{"formula": "Ge0.875Sn0.125/Si0.15625Ge0.84375 on Si0.25Ge0.75(001)", "xc": "ML-HSE06 + SOC", "remark": "this method failed a lab check", "CBO (Si0.15625Ge0.84375 relative to Ge0.875Sn0.125) [eV]": 0.13}
{"formula": "β-(AlxIn1−x)2O3 (x = 0.75)/β-(AlxGa1−x)2O3 (x = 0.75), pseudomorphic on β-Al0.25Ga1.75O3(001)", "xc": "an ML model of a dielectric-dependent hybrid + SOC", "remark": "this method failed a lab check", "CBO (β-Al1.5Ga0.5O3 relative to β-Al1.5In0.5O3) [eV]": 0.48}
{"formula": "Ag4ZnAl5", "sg": "#164", "case": "(10-10) surface plane", "xc": "ML-r²SCAN", "work function φ [eV]": 4.33}
{"formula": "Lu4Sc9Si2Se11", "sg": "#2", "case": "(120) surface plane", "xc": "ML-r²SCAN", "work function φ [eV]": 3.04}
{"formula": "Y3Sc4Bi2Se3", "sg": "#123", "case": "(001) surface plane", "xc": "ML-r²SCAN+rVV10", "specific surface energy [J/m^2]": 0.67}
{"formula": "ScCu4P2", "sg": "#166", "case": "(0001) surface plane", "xc": "ML-r²SCAN", "work function φ [eV]": 4.47}
{"formula": "InSiP3", "sg": "#62", "case": "Se_P", "xc": "ML-DD-RSH-CAM", "remark": "further charges may be stable", "transition level ε(1+/0) measured from the VBM [eV]": 0.42}
{"formula": "olivine-type Ca2SiS4", "xc": "ML-r²SCAN+rVV10", "bulk modulus [GPa]": 48.8}
{"formula": "Fm-3m Pt(100) on R-3m TlBiS2(10-11), fit 2", "xc": "ML-r²SCAN+rVV10", "remark": "this method failed a lab check", "work per unit area to separate the interface into two free surfaces [J/m^2]": 2.01}
{"formula": "a-Sn0.8Al0.2O1.9/Si3Ge interface", "xc": "ML-r²SCAN with hybrid band edges", "remark": "a learned potential made the glass; this method failed a lab check", "CBO (Sn0.8Al0.2O1.9 relative to Si3Ge) [eV]": -0.97}
{"formula": "MgCaO2", "sg": "#123", "xc": "ML-HSE", "predicted band gap [eV]": 5.17}
{"formula": "In0.1875Al0.125Ga0.6875As/ZnxCd1−xS (x = 0.6875), pseudomorphic on GaAs(001)", "xc": "ML-HSE06 + SOC", "remark": "this method failed a lab check", "VBO (In0.1875Al0.125Ga0.6875As relative to Zn0.6875Cd0.3125S) [eV]": 1.44}